Properties predicted by machine learning (not first-principles results):

With ML-r2SCAN with hybrid band edges, we obtain for the amorphous La₀.₆Ba₀.₄O₁.₁₁N₀.₁₂–GaN interface (remark: a learned potential made the glass; this method failed a lab check) an electron barrier of 0.7 eV. Calculations on the amorphous Ta₀.₅Tm₀.₅O₁.₇₁N₀.₁₉–GaN interface with ML-r2SCAN with hybrid band edges (remark: a learned potential made the glass; this method failed a lab check; 4f levels left out) yield an electron barrier of 1.3 eV.